Surrogate-model predictions

estimated r2SCAN+rVV10 run on YB₄ (001) covered by Nb₃Al₂C (100) finished: W_sep = 3.96 J/m²
estimated r2SCAN+rVV10 run on Pm-3n V3Sn(100) on Fd-3m C(110) (remark: this method failed a lab check: work of separation) finished: W_sep = 4.48 J/m²
estimated r2SCAN+rVV10 run on Ar (111) covered by rhombohedral Ga₂O₃ (0001) finished: W_sep = 0.19 J/m²
estimated r2SCAN+rVV10 run on CsCuO (010) covered by TiN (100) (remark: this method failed a lab check: work of separation) finished: W_sep = 0.65 J/m²
estimated r2SCAN+rVV10 run on CaS (100) covered by YGe₃ (010) (remark: this method failed a lab check: work of separation) finished: W_sep = 1.48 J/m²
estimated r2SCAN+rVV10 run on KHoS₂ (0001) covered by SnSe (100) [Pnma] finished: W_sep = 0.26 J/m²
estimated r2SCAN+rVV10 run on R-3m Bi(01-12) on P63/m Ti3Se4(10-10) finished: W_sep = 0.91 J/m²
estimated r2SCAN+rVV10 run on Zr (101̄0) covered by YAg (100) finished: W_sep = 2.65 J/m²
estimated r2SCAN+rVV10 run on Cu₃Au (111) covered by Cu₃Al (100) finished: W_sep = 3.37 J/m²
estimated r2SCAN+rVV10 run on PtTe (0001) covered by LaSb (100) finished: W_sep = 0.78 J/m²
estimated r2SCAN+rVV10 run on Ag₂F (101̄0) covered by Al (100) finished: W_sep = 2.34 J/m²
estimated r2SCAN+rVV10 run on ScRh₃ (110) covered by Mo (110) finished: W_sep = 4.94 J/m²
estimated r2SCAN+rVV10 run on BaSnO₃ (100) covered by Cu₂ZnSiTe₄ (110) finished: W_sep = 0.77 J/m²
estimated r2SCAN+rVV10 run on ZrB₁₂ (110) covered by Cu (110) finished: W_sep = 3.68 J/m²
estimated r2SCAN+rVV10 run on Ir(111) on MgSiN2(100) (β-NaFeO2 structure) (remark: this method failed its lab check) finished: W_sep = 2.51 J/m²
estimated r2SCAN+rVV10 run on Al (111)–rock salt-type HfN (110) interface (remark: this method has passed no lab check, and failed one on pairs that react) finished: W_sep = 3.23 J/m²